1. Al0.9375Ga0.0625As0.5625P0.4375–Al0.1875Ga0.8125As0.75P0.25 heterointerface on Si0.03125Ge0.96875(001): ML-HSE06+SOC (remark: this method failed a lab check) barrier height for holes going from the first layer to the second layer -0.51 eV
2. AlAs0.25Sb0.75–In0.0625Ga0.9375Sb heterointerface on InP(110): ML-HSE06+SOC (remark: this method failed a lab check) barrier height for holes going from the first layer to the second layer -0.69 eV
3. In0.4375Ga0.5625Sb–AlSb heterointerface on InAs(001): ML-HSE06+SOC (remark: this method failed a lab check) barrier height for holes going from the first layer to the second layer 0.59 eV
4. In0.375Al0.625As0.875Sb0.125–InAs0.5P0.25Sb0.25 heterointerface on InAs(001): ML-HSE06+SOC (remark: this method failed a lab check) barrier height for holes going from the first layer to the second layer -0.20 eV
5. Al0.375Ga0.625P0.375Sb0.625–Al0.3125Ga0.6875As0.625Sb0.375 heterointerface on Ge(110): ML-HSE06+SOC (remark: this method failed a lab check) barrier height for holes going from the first layer to the second layer 0.09 eV
6. InAs0.5P0.5–InAs0.125P0.875 heterointerface on Zn0.375Cd0.625Se(001): ML-HSE06+SOC (remark: this method failed a lab check) barrier height for holes going from the first layer to the second layer 0.22 eV
7. Al0.6875Ga0.3125As0.6875P0.3125–In0.625Al0.375P heterointerface on ZnSe(110): ML-HSE06+SOC (remark: this method failed a lab check) barrier height for holes going from the first layer to the second layer 0.11 eV
8. In0.5Ga0.5As0.9375P0.0625/In0.1875Al0.8125As0.4375P0.5625 on GaAs0.25Sb0.75(110): ML-HSE06+SOC (remark: this method failed a lab check) barrier height for holes going from the first layer to the second layer 0.42 eV
9. In0.75Al0.25Sb/In0.4375Al0.5625Sb on InP(001): ML-HSE06+SOC (remark: this method failed a lab check) barrier height for holes going from the first layer to the second layer 0.24 eV
10. Si0.03125Ge0.96875–In0.1875Al0.8125As0.625P0.375 heterointerface on InP(001): ML-HSE06+SOC (remark: this method failed a lab check) barrier height for holes going from the first layer to the second layer 1.10 eV
11. AlAs0.5Sb0.5–GaAs heterointerface on InAs(001): ML-HSE06+SOC (remark: this method failed a lab check) barrier height for holes going from the first layer to the second layer -0.33 eV
12. InAs0.9375Sb0.0625–Al0.875Ga0.125Sb heterointerface on GaSb(001): ML-HSE06+SOC (remark: this method failed a lab check) barrier height for holes going from the first layer to the second layer -0.18 eV
13. Si0.8125Ge0.1875–Si0.5Ge0.5 heterointerface on Si(001): ML-HSE06+SOC (remark: this method failed a lab check) barrier height for holes going from the first layer to the second layer -0.32 eV
14. AlSb/In0.4375Al0.5625As0.75Sb0.25 on GaSb(001): ML-HSE06+SOC (remark: this method failed a lab check) barrier height for holes going from the first layer to the second layer 0.16 eV
15. In0.875Ga0.125As–InAs0.4375P0.5625 heterointerface on Al0.1875Ga0.8125Sb(001): ML-HSE06+SOC (remark: this method failed a lab check) barrier height for holes going from the first layer to the second layer 0.16 eV
16. In0.125Al0.0625Ga0.8125As–In0.3125Ga0.6875As heterointerface on In0.25Al0.75As(001): ML-HSE06+SOC (remark: this method failed a lab check) barrier height for holes going from the first layer to the second layer -0.02 eV
17. Al0.25Ga0.75As0.0625Sb0.9375–MgS0.5Se0.1875Te0.3125 heterointerface on GaSb(001): ML-HSE06+SOC (remark: this method failed a lab check) barrier height for holes going from the first layer to the second layer 1.72 eV
18. CdS–In0.5625Al0.4375As heterointerface on In0.9375Ga0.0625P(001): ML-HSE06+SOC (remark: this method failed a lab check) barrier height for holes going from the first layer to the second layer -1.22 eV
19. Zn0.375Cd0.375Mg0.25Se/In0.125Al0.5625Ga0.3125As0.375Sb0.625 on InP(001): ML-HSE06+SOC (remark: this method failed a lab check) barrier height for holes going from the first layer to the second layer -1.47 eV
20. In0.3125Ga0.6875As0.25P0.75–AlAs0.875Sb0.125 heterointerface on InP(001): ML-HSE06+SOC (remark: this method failed a lab check) barrier height for holes going from the first layer to the second layer 0.16 eV
21. AlAs0.0625Sb0.9375–MgSe heterointerface on Al0.4375Ga0.5625Sb(001): ML-HSE06+SOC (remark: this method failed a lab check) barrier height for holes going from the first layer to the second layer 2.04 eV
22. In0.5625Al0.4375As0.4375P0.5625–Al0.625Ga0.375As0.4375Sb0.5625 heterointerface on InP(001): ML-HSE06+SOC (remark: this method failed a lab check) barrier height for holes going from the first layer to the second layer -0.61 eV
23. GaAs–Al0.875Ga0.125As0.625Sb0.375 heterointerface on In0.5Ga0.5P(001): ML-HSE06+SOC (remark: this method failed a lab check) barrier height for holes going from the first layer to the second layer -0.15 eV
24. GaAs–In0.8125Al0.1875P heterointerface on AlP0.375Sb0.625(110): ML-HSE06+SOC (remark: this method failed a lab check) barrier height for holes going from the first layer to the second layer 0.62 eV